Provenance: each value below was estimated by a machine-learned model emulating the named method, and none was calculated or measured. Some random noise has been added.

In the case of an extra F atom between lattice sites placed at the MoSi2 (MoSi2 type)-on-Ge(110) interface (remark: an idealized interface), the bulk-to-interface segregation energy from ML-estimated r2SCAN is -1.4 eV.
With ML-estimated r2SCAN, the solute segregation energy (energy with the dopant at its preferred interface site less that with it in the semiconductor) for an interface between Mo3Si and Si(111) containing the Zn-on-Si substitution (remark: an idealized interface) is about -1.8 eV.
Entry for In on the Ge sublattice sitting between the CaGe film and the Ge(001) surface (remark: an idealized interface): ML-estimated r2SCAN solute segregation energy (energy with the dopant at its preferred interface site less that with it in the semiconductor) = about -0.31 eV.
For a system consisting of an interface between Ta (bcc) and Si(110) containing a substitutional Sb atom (remark: an idealized interface), the ML-estimated r2SCAN segregation energy (energy change on moving the dopant from inside the semiconductor to its most stable interface site) is -0.8 eV.
Q: What is the ML-estimated HSE06 binding energy (separated minus paired, all defects neutral) for Cr on the Ge sublattice and a monovacancy side by side in germanium? A: 1.6 eV.
Estimated solute segregation energy (energy with the dopant at its preferred interface site less that with it in the semiconductor) for Be on the Ge sublattice at the buried interface of PdIn-covered Ge(001) (remark: an idealized interface) (ML-estimated r2SCAN): about -0.9 eV.
Modelling the nearest-neighbour pair of the B interstitial and Zr on the Ge sublattice in quartz-type GeO2 with ML-estimated HSE06, one finds that the neutral complex binding energy is 2.25 eV.
For Au(111) on wolframite-type MgWO4(010) with 13.8 atoms/nm² of S where the two meet (remark: not checked against measurements), we find the ML-estimated r2SCAN interfacial work of separation to be 0.1 J/m².
Within ML-estimated r2SCAN+rVV10, the relaxed film-substrate work of separation for Cr(110) on anti-CdI2-type Ta2C(0001) with H at 0.44 monolayer coverage between them (remark: this method has passed no lab check, and failed one on pairs that react) comes to about 4.4 J/m².
What does ML-estimated HSE06 give for the neutral-pair binding energy (positive when the pair is more stable than its separate neutral parts) of the Hf-on-Si substitution in the first coordination shell of one O atom in place of a host Si atom in Si (Fd-3m)? 2.7 eV.
The predicted attachment energy (one extra neutral interstitial joining a neutral cluster, positive if bound) for the O_i defect bound to a monovacancy with four Be substituted in its first shell in silicon, using ML-estimated HSE06, is 2.4 eV.
